Estimated by a model fitted to DFT

ML-estimated r2SCAN+rVV10 gives cubic TaN(100)/Fe2B(001) an ideal work of separation (W_sep) of 3.1 J m⁻².
ML-estimated r2SCAN+rVV10 predicts that Pm-3m Pd3Sn(110) on Pnma PtGe(001) has an ideal work of separation (W_sep) of 2.8 J m⁻².
ML-estimated r2SCAN+rVV10 predicts that Cr(100)/PbF2(111) (remark: this method failed a lab check: work of separation) has an ideal work of separation (W_sep) of 1.1 J m⁻².
ML-estimated r2SCAN+rVV10 predicts that YGe3(001)/WC(10-10) has an ideal work of separation (W_sep) of 2.8 J m⁻².
ML-estimated r2SCAN+rVV10 gives Pb(100)/Pt2Ge3(100) an ideal work of separation (W_sep) of 1.7 J m⁻².
ML-estimated r2SCAN+rVV10 predicts that Ta2O5(110)/HgCdO2(11-1) has an ideal work of separation (W_sep) of 1 J m⁻².
ML-estimated r2SCAN+rVV10 gives R-3m PdCoO2(01-15) on I4/m Ta4N5(100) an ideal work of separation (W_sep) of 3.1 J m⁻².
ML-estimated r2SCAN+rVV10 gives Co2B(101)/MoGe2(001) an ideal work of separation (W_sep) of 3.7 J m⁻².
ML-estimated r2SCAN+rVV10 gives Fm-3m Au(110) on F-43m TiCoSb(110) (remark: this method failed a lab check: work of separation) an ideal work of separation (W_sep) of 2.7 J m⁻².
ML-estimated r2SCAN+rVV10 predicts that YScO3(110)/Sr3P2O8(0001) has an ideal work of separation (W_sep) of 1.5 J m⁻².
ML-estimated r2SCAN+rVV10 gives MnTe(10-12)/Y6WO12(10-11) an ideal work of separation (W_sep) of 1.3 J m⁻².
ML-estimated r2SCAN+rVV10 gives KSmS2(0001)/YOF(0001) an ideal work of separation (W_sep) of 0.2 J m⁻².